NaLiV2Mo2O12 (P-1) | ML-r2SCAN+rVV10 | electron effective mass 6.1 electron masses
ordered Mg0.6Hg0.4S (#119), (100) face | ML-r2SCAN+rVV10 | ionization energy 6.17 eV
ordered Mg12InTe6.5S6.5 (#146), (11-20) face | ML-r2SCAN | surface energy 0.49 J/m²
Ba4Ta2O9 (P63/m), Cl on O's site | ML-DD-RSH-CAM (remark: further charges may be stable) | transition level above valence band (0/-1) 6.14 eV
Sc2Cu2In (#127), (In_Sc + Sc_In) defect complex, charge: 0 | ML-r2SCAN | energy to exchange two nearby atoms 1.64 eV
ordered Sb2Se2.5S0.5 (#160) | ML-r2SCAN+rVV10 | electron effective mass 0.241 electron masses
MgPtZr (#189) | ML-r2SCAN | bulk modulus 124 GPa
Y3Ir (Pnma) | ML-r2SCAN | estimated band gap 0.00 eV
GaAs/InGaAs (75% In) heterostructure, pseudomorphic on GaAs(001) | ML-HSE06 + spin-orbit coupling (remark: this method failed a lab check) | hole barrier from the first layer into the second -0.27 eV
HfLiGe (#62), (210) face | ML-r2SCAN | work function 3.84 eV
Si28.3Al10.5O39.2N22 glass | an ML model of a learned potential | density 2.69 g/cm³
Fe4Ni15As (P4/mmm), (113) surface | ML-BEEF-vdW, on RPBE's structures | adsorption energy of H by BEEF-vdW -0.55 eV
Ce3MgAlS7 (#173) | ML-r2SCAN | electronic permittivity by r2SCAN 5.84
MnCrO4 (#13), (010) face, from the bulk band edges | ML-r2SCAN+U | ionization energy 6.89 eV
Al14.8Ge14.5La7.8O62.9 glass | ML-r2SCAN (remark: a learned potential made the glass) | static dielectric constant 11.5
Pt3Sn(111) on RuSi(110) (caesium chloride structure) | ML-r2SCAN+rVV10 (remark: this method failed a lab check) | work of separation 3.31 J/m²
Y12AlCo4Te9 (#83) | ML-r2SCAN, from the Fermi surface | mean plasma frequency 1.36 eV
In0.8125Al0.1875As0.4375P0.5625/In0.1875Al0.375Ga0.4375As on GaAs(001) | ML-HSE06 + spin-orbit coupling (remark: this method failed a lab check) | electron barrier from the first layer into the second 0.28 eV
SmPt4Al6 (#187) | ML-r2SCAN | shear modulus 56 GPa
Be4TiN4 (P4/nbm) | ML-r2SCAN, without spin-orbit coupling, averaged at 300 K, over all directions | mean hole mass 1.03 mₑ
In24.4Al8Ga7.6O60 glass | ML-r2SCAN (remark: a learned potential made the glass) | static dielectric constant 13.8
CoSi2 on 6H-SiC(0001) | ML-r2SCAN | interface energy 1.74 J/m²
TaMn2Pd8 (#12) | ML-r2SCAN | plasma frequency 2.58 eV
HoIrAu (#189), (10-10) face | ML-r2SCAN | surface energy 1.50 J/m²